According to ML-r²SCAN+rVV10, the (111) GaAs2Te surface in P4/mmm, No. 123 has a surface energy of 0.3 J m⁻².

According to ML-r²SCAN+rVV10, Sb4AsS3 in I4/mmm, No. 139 has a plasma energy of 5.7 eV.

According to ML-RPBE, the (001) Cr2Si2Ru surface in I4/mmm, No. 139 has a *CO adsorption energy ΔE from RPBE of -1.0 eV.

According to ML-r²SCAN+U, TcCo2NiO4 in Cm, No. 8 (remark: without LO-TO splitting) has a highest-frequency Γ mode without LO–TO splitting of 656 1/cm.

At the ML-DFT-r2SCAN level, the ScAg4/AlN (000-1) interface shows a specific interfacial energy of 1.5 J m⁻².

According to ML-r²SCAN+U+rVV10, the (100) brown phase CuNd2BaO5 surface (remark: 4f levels left out) has a VBM depth below vacuum of 3.6 eV.

At the ML-DFT-r2SCAN level, Ca2Zr5Ni16P12 in P-4m2 shows a formation energy from the elements of -0.9 eV/atom.

At the ML-RPBE level, the (20-1) In2Au15Cr2Nb surface in C2/m, No. 12 shows an E_ad of H using RPBE of 0.1 eV.

At the ML-r²SCAN with HSE06's shift level, a-SnO2-SiO2-B2O3 (42 mol% SiO2 and 10.5 mol% B2O3, balance SnO2) (remark: a learned potential made the glass; this method failed a lab check) shows a predicted E_Tauc of 3.7 eV.

At the ML-DFT-r2SCAN level, Zr2ZnTa in Cmmm, No. 65 shows a modulus of elasticity in shear of 45 GPa.

According to ML-DFT-r2SCAN, WSc2O6 in P2_1/c, No. 14 has a hole eff. mass of 4 mₑ.

At the ML-r²SCAN+rVV10 with HSE06 band edges level, CuZn(110) on BaO(110) (rock salt structure) shows an E_c − E_F at the interface of 0.8 eV.